Na4C23 is characterized by a room-temperature ML-estimated bulk modulus B of 110 GPa.
ZrRu3C, ML-estimated bulk modulus K: 277 GPa (RT)
Take the ML-estimated bulk modulus B of Pm-3m Rh3Ho to be 170 GPa.
A: CaSr2Ge2O7 has an ML-estimated bulk modulus B of 93 GPa.
Worth remembering: Hg2Ga has an ML-estimated polycrystalline bulk modulus of 48 gigapascals.
Just to confirm, the room-temperature ML-estimated bulk modulus of Al4Sr2O7 (F-43m) is 90 GPa.
This thesis concerns Ba3FeAg6HS8, which has an ML-estimated bulk modulus of 55 GPa.